About these data: all values are estimated by a machine-learned model of the named method and are neither calculated nor measured. Some random noise has been added.

The surrogate r2SCAN functional places the segregation energy per dopant atom for the Bi_Si substitutional defect at the Ni3Ge/Si(110) interface (remark: an idealized interface) at -1.0 eV.
When Na at an interstitial site at the interface of Ge(111) with an overlayer of NiSi (remark: an idealized interface) is treated with surrogate r2SCAN, the interfacial segregation energy is about -1.5 eV.
The surrogate r2SCAN number for the dopant segregation energy (best interface site relative to the semiconductor interior, negative if the interface is preferred) of an extra Mo atom between lattice sites sitting between the YPd3 (relaxed from COD 1522384) film and the Si(001) surface (remark: an idealized interface) is -2.3 eV.
Question: For the Ba/Si(001) interface with interstitial Pd (remark: an idealized interface), what is the segregation energy (negative when the best interface site is more stable than a site inside the semiconductor) in surrogate r2SCAN? Answer: -1.9 eV.
For interstitial Mn placed at the TiNi2Ga (relaxed from COD 1522461)-on-Si(111) interface (remark: an idealized interface), surrogate r2SCAN gives the interface segregation energy (referenced to the dopant inside the semiconductor, negative if the best interface site attracts it) as -1.1 eV.
Using surrogate r2SCAN, we find that the dopant segregation energy for the YSi/SiGe(110) heterointerface hosting interstitial Zn (remark: an idealized interface) is -1.6 eV.
Surrogate r2SCAN puts the segregation energy per atom (most stable interface position minus a position inside the semiconductor) for an extra S atom between lattice sites at the interface that Si(111) forms with TiNi2Ga (relaxed from COD 1522461) (remark: an idealized interface) at -0.2 eV.
If surrogate r2SCAN is used for a single Cu interstitial where Sc5Si3 meets SiGe(001) (remark: an idealized interface), the resulting dopant segregation energy (best interface site relative to the semiconductor interior, negative if the interface is preferred) is -2.2 eV.
For an interstitial Ti atom located at the Si(001)/amorphous Zr0.9Y0.1O1.95 boundary (remark: an idealized interface; a learned potential made the glass), the surrogate r2SCAN segregation energy (final minus initial energy as the dopant leaves the semiconductor interior for the best interface site) is 0.1 eV.
